Estimates for ideal, clean interfaces

Q: What does ML-estimated r²SCAN+rVV10 give for Fe(110) on ZrO2(−111) (baddeleyite structure) (remark: this method failed a lab check: a work of adhesion's change between two substrates)?
A: The interfacial cleavage energy is 1.7 J m⁻².

Q: What does ML-estimated r²SCAN+rVV10 give for rhombohedral LaCuO₃ (112̄0)/orthorhombic Y₃TaO₇ (100) (remark: this method failed a lab check: work of separation)?
A: The work of separation (WoS) is 1.3 J m⁻².

Q: What does ML-estimated r²SCAN+rVV10 give for cubic ZrN (100)/tetragonal Sr₂ZnN₂ (110) (remark: this method failed a lab check: work of separation)?
A: The work of separation (WoS) is 1.5 J m⁻².

Q: What does ML-estimated r²SCAN+rVV10 give for tetragonal YSi₂ (103)/fcc Ac (110)?
A: The work of separation (WoS) is 1.7 J m⁻².

Task: estimate the ML-estimated r²SCAN+rVV10 result for cubic RuAl (100)/monoclinic Pt₅Se₄ (001).
Answer: work of separation (WoS) 2.8 J m⁻²

Q: What does ML-estimated r²SCAN+rVV10 give for MAX-phase Ti₂GaN (0001)/anti-Ruddlesden–Popper Ca₄Bi₂O (001) (remark: this method failed a lab check: work of separation)?
A: The work of separation (WoS) is 1.6 J m⁻².

Q: What does ML-estimated r²SCAN+rVV10 give for orthorhombic W₂C (010)/tetragonal SnO₂ (100) (remark: this method failed a lab check: work of separation)?
A: The work of separation (WoS) is 3.2 J m⁻².

Q: What does ML-estimated r²SCAN+rVV10 give for L12 NbIr₃ (110)/tetragonal BiOF (001) (remark: this method failed a lab check: work of separation)?
A: The work of separation (WoS) is 1.4 J m⁻².

Q: What does ML-estimated r²SCAN+rVV10 give for Fm-3m Th(100) on P-31m Ta2N(11-2-1)?
A: The work of separation (WoS) is 3 J m⁻².

Q: What does ML-estimated r²SCAN+rVV10 give for TiSi₂ (010) (Fddd)/hexagonal TaB₂ (101̄1)?
A: The work of separation (WoS) is 2.7 J m⁻².

Task: estimate the ML-estimated r²SCAN+rVV10 result for bcc Nb (110)/monoclinic Cu₂GeSe₃ (010) (remark: this method failed a lab check: work of separation).
Answer: work of separation (WoS) 3 J m⁻²

Task: estimate the ML-estimated r²SCAN+rVV10 result for I41md NbP(001) on I4/mmm WSi2(101).
Answer: work of separation (WoS) 4.2 J m⁻²

Q: What does ML-estimated r²SCAN+rVV10 give for fcc Cu (111)/α-V₂C (010)?
A: The work of separation (WoS) is 3.6 J m⁻².

Task: estimate the ML-estimated r²SCAN+rVV10 result for monoclinic HfS₃ (001)/cubic FeSi (110).
Answer: work of separation (WoS) 1 J m⁻²

Task: estimate the ML-estimated r²SCAN+rVV10 result for a film of Pt (001) on LiF (110) (remark: this method failed a lab check: a work of adhesion's change between two substrates).
Answer: interfacial cleavage energy 0.6 J m⁻²

Task: estimate the ML-estimated r²SCAN+rVV10 result for fcc Au (100)/rhombohedral NaHF₂ (011̄2) (remark: this method failed a lab check: work of separation).
Answer: work of separation (WoS) 0.3 J m⁻²

Task: estimate the ML-estimated r²SCAN+rVV10 result for a film of Au (001) on Mo₂C (101) (remark: this method has passed no lab check, and failed one on pairs that react).
Answer: interfacial cleavage energy 3 J m⁻²

Q: What does ML-estimated r²SCAN+rVV10 give for trigonal Ti₆O (0001)/hexagonal BN (0001) (remark: this method failed a lab check: work of separation)?
A: The work of separation (WoS) is 0.5 J m⁻².

Q: What does ML-estimated r²SCAN+rVV10 give for a film of Ir (001) on Sb₂O₃ (100) (remark: this method failed a lab check: a work of adhesion's change between two substrates)?
A: The interfacial cleavage energy is 1 J m⁻².

Q: What does ML-estimated r²SCAN+rVV10 give for cubic CoGa (111)/monoclinic NbSe₃ (001)?
A: The work of separation (WoS) is 1.9 J m⁻².

Task: estimate the ML-estimated r²SCAN+rVV10 result for P6222 NbSi2(10-11) on Fm-3m KI(100) (remark: this method failed a lab check: work of separation).
Answer: work of separation (WoS) 0.3 J m⁻²

Task: estimate the ML-estimated r²SCAN+rVV10 result for cubic KBr (100)/orthorhombic P (010).
Answer: work of separation (WoS) 0.3 J m⁻²

Task: estimate the ML-estimated r²SCAN+rVV10 result for orthorhombic ZrSi (010)/cubic CaO (100) (remark: this method failed a lab check: work of separation).
Answer: work of separation (WoS) 0.7 J m⁻²

Task: estimate the ML-estimated r²SCAN+rVV10 result for α-Pt₂Si (112)/orthorhombic Sb₂Se₃ (101) (remark: this method failed a lab check: work of separation).
Answer: work of separation (WoS) 1.1 J m⁻²